Estimated by a model fitted to DFT

With ML-estimated r2SCAN+rVV10, we obtain for a LaCu2(0001) [P6/mmm]/CdSe(0001)A [P63mc] stack (remark: this method failed a lab check: work of separation) a work of separation of 1.64 J/m^2.
Calculations on Pm-3m ScPd3(111) on Cmcm LaRh(001) with ML-estimated r2SCAN+rVV10 yield a work of separation of 2.61 J/m^2.
With ML-estimated r2SCAN+rVV10, we obtain for a PtCoO2(01-12) [R-3m]/NdSe2(100) [P21/c] stack (remark: this method failed a lab check: work of separation) a work of separation of 1.3 J/m^2.
With ML-estimated r2SCAN+rVV10, we obtain for a NbP(101) [I41md]/NdCd(100) [Pm-3m] stack a work of separation of 3.35 J/m^2.
Calculations on a Nb5Te4(110) [I4/m]/Sb(0001) [R-3m] stack with ML-estimated r2SCAN+rVV10 yield a work of separation of 0.33 J/m^2.
With ML-estimated r2SCAN+rVV10, we obtain for a PaIr3(100) [Pm-3m]/ZnSe(100) [F-43m] stack (remark: this method failed a lab check: work of separation) a work of separation of 2.69 J/m^2.
Calculations on Pnma Pd3B(010) on R3m Sb2TeSe2(0001) with ML-estimated r2SCAN+rVV10 (remark: this method failed a lab check: work of separation) yield a work of separation of 1.26 J/m^2.
With ML-estimated r2SCAN+rVV10, we obtain for a PtAl(110) [P213]/Nb2Se(001) [C2/m] stack a work of separation of 1.64 J/m^2.
Calculations on a BeAl2O4(101) [Pnma]/GdTaO4(001) [P2/c] stack with ML-estimated r2SCAN+rVV10 yield a work of separation of 2.38 J/m^2.
With ML-estimated r2SCAN+rVV10, we obtain for a Mg(10-11) [P63/mmc]/Ta2C(01-11) [P-3m1] stack a work of separation of 2.84 J/m^2.
With ML-estimated r2SCAN+rVV10, we obtain for a SrHg(110) [Pm-3m]/La2Hf2O7(110) [Fd-3m] stack (remark: this method failed a lab check: work of separation) a work of separation of 0.92 J/m^2.
With ML-estimated r2SCAN+rVV10, we obtain for a PrPt2(111) [Fd-3m]/Ba2ZrO4(110) [I4/mmm] stack (remark: this method failed a lab check: work of separation) a work of separation of 1.58 J/m^2.
With ML-estimated r2SCAN+rVV10, we obtain for a NiSi(001) [Pnma]/Al2O3(01-12) [R-3c] stack (remark: this method failed a lab check: work of separation) a work of separation of 1.53 J/m^2.
With ML-estimated r2SCAN+rVV10, we obtain for Pnma Cr3C(001) on C2/m Ni3Sn4(100) a work of separation of 4.35 J/m^2.
With ML-estimated r2SCAN+rVV10, we obtain for P-3m1 MgI2(0001) on R-3c TeO3(01-12) a work of separation of 0.34 J/m^2.
With ML-estimated r2SCAN+rVV10, we obtain for an Ag2SiO3(011) [P212121]/PtO2(100) [Pnnm] stack a work of separation of 1.75 J/m^2.
Calculations on a SrPd2(100) [Fd-3m]/FePt(100) [P4/mmm] stack with ML-estimated r2SCAN+rVV10 yield a work of separation of 2.85 J/m^2.
Calculations on a TiRu(111) [Pm-3m]/Mg4Nb2O9(0001) [P-3c1] stack with ML-estimated r2SCAN+rVV10 (remark: this method failed a lab check: work of separation) yield a work of separation of 1.66 J/m^2.
Calculations on a Nb2AlC(0001) [P63/mmc]/TbMg(100) [Pm-3m] stack with ML-estimated r2SCAN+rVV10 yield a work of separation of 3.16 J/m^2.
With ML-estimated r2SCAN+rVV10, we obtain for a ScAs(100) [Fm-3m]/Co(10-11) [P63/mmc] stack a work of separation of 2.41 J/m^2.
Calculations on a SrPd2(100) [Fd-3m]/Al5C3N(0001) [P63/mmc] stack with ML-estimated r2SCAN+rVV10 (remark: this method failed a lab check: work of separation) yield a work of separation of 1.73 J/m^2.
Calculations on a SnO2(110) [P42/mnm]/ThO2(110) [Fm-3m] stack with ML-estimated r2SCAN+rVV10 yield a work of separation of 1.28 J/m^2.
Calculations on a Sb2Te(0001) [P-3m1]/Nb2B3(010) [Cmcm] stack with ML-estimated r2SCAN+rVV10 yield a work of separation of 2.03 J/m^2.
With ML-estimated r2SCAN+rVV10, we obtain for a PdCu3(111) [Pm-3m]/CoGa3(100) [P42/mnm] stack a work of separation of 2.8 J/m^2.
Calculations on a Ca3SiO(001) [Pnma]/AlP(110) [F-43m] stack with ML-estimated r2SCAN+rVV10 yield a work of separation of 1.21 J/m^2.
Calculations on Pm-3n V3Sb(110) on P3221 SiO2(01-11) with ML-estimated r2SCAN+rVV10 (remark: this method failed a lab check: work of separation) yield a work of separation of 2.87 J/m^2.
With ML-estimated r2SCAN+rVV10, we obtain for a BaPdS2(110) [Cmcm]/Ga2O3(100) [C2/m] stack a work of separation of 0.59 J/m^2.
With ML-estimated r2SCAN+rVV10, we obtain for Ni(111) on a Ta-terminated tungsten carbide-structured TaN(10−11) substrate (remark: this method has passed no lab check, and failed one on pairs that react) a work of separation of 4.58 J/m^2.
With ML-estimated r2SCAN+rVV10, we obtain for a CsCuO(110) [Cmcm]/CaPdF6(11-20) [R-3] stack a work of separation of 1.19 J/m^2.
Calculations on a PdGe(011) [Pnma]/AlInAs2(100) [P-4m2] [zincblende (110)] stack with ML-estimated r2SCAN+rVV10 (remark: this method failed a lab check: work of separation) yield a work of separation of 1.36 J/m^2.
With ML-estimated r2SCAN+rVV10, we obtain for Co(0001) on a TaSi2(11−21) substrate (remark: this method has passed no lab check, and failed one on pairs that react) a work of separation of 4.22 J/m^2.
With ML-estimated r2SCAN+rVV10, we obtain for Fm-3m Al(100) on C2/m AlWO4(20-1) (remark: this method failed a lab check: work of separation) a work of separation of 1.46 J/m^2.